Predictions of a model fitted to DFT (not simulated directly)

crystal; space group; system; method; remark; result
TiRu (110)/Si2N2O (110); -; -; ML-r²SCAN+rVV10; this method failed a lab check; work of separation 2.67 J/m²
ErH2 in contact with SiGe (100); -; -; ML-r2SCAN; -; interface energy 0.40 J/m²
interface of CdTe with Hg0.375Cd0.625S0.3125Te0.6875 on CdTe(110); -; -; ML-HSE06 + SOC; this method failed a lab check; electron barrier from the first layer into the second -0.85 eV
HfO2 covered by Ca3V, with 7 O/nm² at the interface; -; -; ML-r2SCAN; "a learned potential made the glass; this method failed a lab check"; effective work function 3.30 eV
orthorhombic Sc3Sb2Te; Immm, #71; -; ML-r2SCAN; -; resistivity at 300 K 21.3 μΩ cm
MgF2 (100) on AgAlS2 (101); -; -; ML-r²SCAN+rVV10 with HSE06 band edges; -; valence offset (film less substrate) -5.37 eV
rhombohedral Zn3GaAlSe6; R3, #146; point defect Pt_Zn; ML-r²SCAN with HSE06 band edges; further charges may be stable; transition level above valence band (0/-1) 1.59 eV
tetragonal AgGaSiO4; I-4, #82; point defect H_i; ML-HSE06; further charges may be stable; transition level above valence band (0/-1) 3.22 eV
Al; Fm-3m; dilute Bi solute; ML-r2SCAN; -; heat of solution from its element 1.92 eV
LaCa3Sc; C2/m; -; ML-r2SCAN; -; shear modulus 12.2 GPa
Cu2Sb in contact with 3C-SiC (100); -; -; ML-r²SCAN with HSE06 band edges; this method failed a lab check; electron barrier 0.39 eV
tetragonal BaTiO3 (100) on ZnTe (100); -; -; ML-r²SCAN+rVV10 with HSE06 band edges; -; valence offset (film less substrate) -2.62 eV
LiOH (001)/BiAlO3 (11-20); -; -; ML-r²SCAN+rVV10; this method failed a lab check; work of separation 0.59 J/m²
AgTaO3/K0.5Ag0.5Ta0.25Sb0.75O3 on SrTiO3(001); -; -; an ML model of a dielectric-dependent hybrid + SOC; this method failed a lab check; electron barrier from the first layer into the second -0.90 eV
orthorhombic Ba2MgAs2; Cmc2_1, #36; (010) slab, from the bulk band edges; ML-r²SCAN+rVV10; -; ionization potential 3.03 eV
monoclinic Ni3GePd7N2; Cm, #8; -; ML-r2SCAN; -; mean linear thermal expansion at 300 K 11.9 ppm/K
tetragonal Ca8Te3SeS4; I4cm, #108; -; ML-r2SCAN; -; formation energy -2.18 eV per atom
aluminum silicon oxynitride glass (Si/(Al+Si) = 0.31, N/(N+O) = 0.32); -; -; ML-HSE06; a learned potential made the glass; predicted gap with tail states 4.23 eV
Ge0.16As0.13Se0.71 glass; -; -; ML-r²SCAN+D3; a learned potential made the glass; formation energy -0.09 eV/atom
SrMnCr2F8; I4/mcm; -; ML-r²SCAN+U; -; mean electron effective mass 1.50 electron masses
trigonal samaria; P-3m1, #164; (0001) slab; ML-r2SCAN; -; surface energy 0.98 J/m²
monoclinic CsCdGeAsP2; Cm, #8; -; ML-r²SCAN+rVV10; -; mean electron effective mass 0.38 electron masses
amorphous Nb62Ta38 oxide; -; -; ML-r²SCAN+rVV10; a learned potential made the glass; Young's modulus 73 GPa
rhombohedral CaY2ZrO6; R3, #146; point defect Va_O, growth conditions giving the lowest defect formation energy; ML-r²SCAN with HSE06 band edges; further charges may be stable; formation energy with Fermi level in mid gap -0.23 eV